Estimates, from a fitted model

Columns: ML-estimated Debye temperature [K]; ML-estimated thermal conductivity [W/(m K)]; ML-estimated volume modulus [gigapascals]
Nb0.8CoSb0.94Ge0.06: 366 5.7 151
Fe2.9GeTe1.96Se0.04 (space group P63/mmc): 210 6.2 42.5
manganese nickel selenide (Mn0.8372Ni0.0728Se2): 246 1.8 48.6
Sr2Te0.2CuS0.8O6: 373 2.2 91
B3Co7 (space group P63mc): 543 22 250
SrCu2As1.1P0.9: 271 13 73
TiPd2Ge: 232 7.5 155
BC9Br4Cs2I3F2: 132 0.80 10.2
strontium rhodium aluminum silicide (SrRhAl4Si2): 427 20 92
SrTcAsO: 300 3.8 89
sodium barium niobium telluride (Na2BaNb2Te11): 161 2.3 26.3
TiRe2: 328 21 289
Hf0.06Ta0.94: 259 36 198
YAl4FeSi2: 509 16 102
Al2As: 354 28 69
Rb2B3As3: 225 6.8 26.6
ZnIn2GeN4: 467 23 152
lithium zinc vanadium oxide (Li3Zn2VO6): 490 2.9 81
NaAl0.99Ga0.01Si: 376 4.2 41.7
OAg2Si: 235 7.4 76
InIO: 177 2.8 32.6
Mo5Si1.34P1.66: 409 14 247
PRuSb: 457 14 144
vanadium lead sulfide (VPbS2): 204 4.1 65
P2SiV5: 571 12 191
YGaGe: 325 17 78
La0.81Y0.19Cu2 intermetallic: 201 19 67
cesium iron osmium arsenide (CsFe1.36Os0.34As2): 219 2.1 37.4
zirconium rhodium arsenide (ZrRhAs): 374 6.2 175
strontium lanthanum oxide (Sr7La3O2) (space group Cmmm): 178 1.1 26.3
cobalt iridium manganese silicide (CoIrMnSi): 372 24 232
GdPt2Pd intermetallic: 257 32 166